formula & space group & system & method & result \\
\hline
ordered BeSn0.5Si0.5P2 & I-4, No. 82 & at 300 K & ML-DFT (r2SCAN) & isotope-pure lattice thermal conductivity (LTC) 48 W m⁻¹ K⁻¹ \\
Al2 As2 Cs1 Na1 O9 & Pnma, No. 62 & at 300 K & ML-DFT (r2SCAN) & isotope-pure lattice thermal conductivity (LTC) 1.27 W m⁻¹ K⁻¹ \\
ZrAs2O7 & C2/c & at 300 K & ML-DFT (r2SCAN) & isotope-pure lattice thermal conductivity (LTC) 5.2 W m⁻¹ K⁻¹ \\
Cd2 Li3 Mn7 O19 Ti2 & P-1, No. 2 & at 300 K & ML-r2SCAN+U & isotope-pure lattice thermal conductivity (LTC) 3.9 W m⁻¹ K⁻¹ \\
CaBi2Se4 (calcium bismuth selenide) & Cmcm, No. 63 & at 300 K & ML-r2SCAN+rVV10 & isotope-pure lattice thermal conductivity (LTC) 1.09 W m⁻¹ K⁻¹ \\
Ge1 In2 Se5 & C222_1, No. 20 & at 300 K & ML-r2SCAN+rVV10 & isotope-pure lattice thermal conductivity (LTC) 1.41 W m⁻¹ K⁻¹ \\
CdZn2O3 & Cc & at 300 K & ML-DFT (r2SCAN) & isotope-pure lattice thermal conductivity (LTC) 10.7 W m⁻¹ K⁻¹ \\
LaMoF6 (lanthanum molybdenum fluoride) & C2/m, No. 12 & at 300 K & ML-r2SCAN+U & isotope-pure lattice thermal conductivity (LTC) 1.98 W m⁻¹ K⁻¹ \\
Cs2AgTaSe4 & Fddd & - & ML-r2SCAN+rVV10 & isotropic average of the lattice thermal conductivity tensor at 300 K without isotopic disorder (phonon Boltzmann equation, r2SCAN meta-GGA) 0.42 W m⁻¹ K⁻¹ \\
Cs5NaTi2O7 & P21 & temperature: 300 & ML-DFT (r2SCAN) & isotropic average of the lattice thermal conductivity tensor at 300 K without isotopic disorder (phonon Boltzmann equation, r2SCAN meta-GGA) 0.54 W m⁻¹ K⁻¹ \\
InTaO3 & C2/m & temperature: 300 & ML-DFT (r2SCAN) & isotropic average of the lattice thermal conductivity tensor at 300 K without isotopic disorder (phonon Boltzmann equation, r2SCAN meta-GGA) 1.60 W m⁻¹ K⁻¹ \\
BaP10 (barium phosphide) & Cmc2_1, No. 36 & at 300 K & ML-DFT (r2SCAN) & isotope-pure lattice thermal conductivity (LTC) 2.28 W m⁻¹ K⁻¹ \\
Cu2 S2 Se1 Si1 & Imm2, No. 44 & temperature: 300 & ML-r2SCAN+rVV10 & isotropic average of the lattice thermal conductivity tensor at 300 K without isotopic disorder (phonon Boltzmann equation, r2SCAN meta-GGA) 5.3 W m⁻¹ K⁻¹ \\
Ba3YScS6 & R-3c & at 300 K & ML-r2SCAN+rVV10 & isotope-pure lattice thermal conductivity (LTC) 2.55 W m⁻¹ K⁻¹ \\
CaMg2Cl6 (calcium magnesium chloride) & P-31m, No. 162 & at 300 K & ML-DFT (r2SCAN) & isotope-pure lattice thermal conductivity (LTC) 3.09 W m⁻¹ K⁻¹ \\
Na4MgMoO6 (sodium magnesium molybdenum oxide) & C2, No. 5 & temperature: 300 & ML-DFT (r2SCAN) & isotropic average of the lattice thermal conductivity tensor at 300 K without isotopic disorder (phonon Boltzmann equation, r2SCAN meta-GGA) 4.0 W m⁻¹ K⁻¹ \\
O8 Si3 Sr2 & C2/m, No. 12 & - & ML-DFT (r2SCAN) & isotropic average of the lattice thermal conductivity tensor at 300 K without isotopic disorder (phonon Boltzmann equation, r2SCAN meta-GGA) 3.9 W m⁻¹ K⁻¹ \\
H1 O2 Sc1 & Pnma, No. 62 & at 300 K & ML-r2SCAN+U & isotope-pure lattice thermal conductivity (LTC) 14.3 W m⁻¹ K⁻¹ \\
BaAu3GaS4 (barium gold gallium sulfide) & I-4, No. 82 & - & ML-DFT (r2SCAN) & isotropic average of the lattice thermal conductivity tensor at 300 K without isotopic disorder (phonon Boltzmann equation, r2SCAN meta-GGA) 0.71 W m⁻¹ K⁻¹ \\
Ra3ZnRu2O9 (radium zinc ruthenium oxide) & P6_3/mmc, No. 194 & at 300 K & ML-DFT (r2SCAN) & isotope-pure lattice thermal conductivity (LTC) 3.12 W m⁻¹ K⁻¹ \\
ScGaAl2S6 & C2/c & at 300 K & ML-DFT (r2SCAN) & isotope-pure lattice thermal conductivity (LTC) 2.03 W m⁻¹ K⁻¹ \\
GaInSe3 (gallium indium selenide) & Cc, No. 9 & at 300 K & ML-r2SCAN+rVV10 & isotope-pure lattice thermal conductivity (LTC) 3.05 W m⁻¹ K⁻¹ \\
CaAu2SnSe4 & I222 & at 300 K & ML-r2SCAN+rVV10 & isotope-pure lattice thermal conductivity (LTC) 0.78 W m⁻¹ K⁻¹ \\
HfTlAgRh2S7 & P21/c & - & ML-r2SCAN+rVV10 & isotropic average of the lattice thermal conductivity tensor at 300 K without isotopic disorder (phonon Boltzmann equation, r2SCAN meta-GGA) 1.66 W m⁻¹ K⁻¹ \\
O6 Sn2 Zr1 & P2_1/c, No. 14 & temperature: 300 & ML-r2SCAN+rVV10 & isotropic average of the lattice thermal conductivity tensor at 300 K without isotopic disorder (phonon Boltzmann equation, r2SCAN meta-GGA) 14.8 W m⁻¹ K⁻¹ \\
O7 S1 Sr2 W1 & P2_1, No. 4 & temperature: 300 & ML-DFT (r2SCAN) & isotropic average of the lattice thermal conductivity tensor at 300 K without isotopic disorder (phonon Boltzmann equation, r2SCAN meta-GGA) 0.94 W m⁻¹ K⁻¹ \\
Ga1 Li1 P2 S2 Si1 Zn1 & P-4, No. 81 & - & ML-DFT (r2SCAN) & isotropic average of the lattice thermal conductivity tensor at 300 K without isotopic disorder (phonon Boltzmann equation, r2SCAN meta-GGA) 18.2 W m⁻¹ K⁻¹ \\
As2 O8 Ra3 & P-3, No. 147 & temperature: 300 & ML-DFT (r2SCAN) & isotropic average of the lattice thermal conductivity tensor at 300 K without isotopic disorder (phonon Boltzmann equation, r2SCAN meta-GGA) 0.90 W m⁻¹ K⁻¹ \\
ordered CdSe0.5S0.5 & Pm, No. 6 & at 300 K & ML-DFT (r2SCAN) & isotope-pure lattice thermal conductivity (LTC) 6.5 W m⁻¹ K⁻¹ \\
Al1 Se6 Si2 Tl1 & Cmm2, No. 35 & at 300 K & ML-DFT (r2SCAN) & isotope-pure lattice thermal conductivity (LTC) 0.42 W m⁻¹ K⁻¹ \\
HgIn2Te4 & I-4 & at 300 K & ML-r2SCAN+rVV10 & isotope-pure lattice thermal conductivity (LTC) 1.50 W m⁻¹ K⁻¹ \\
Ba3 Br1 In1 Te4 & I4/mcm, No. 140 & at 300 K & ML-r2SCAN+rVV10 & isotope-pure lattice thermal conductivity (LTC) 0.50 W m⁻¹ K⁻¹ \\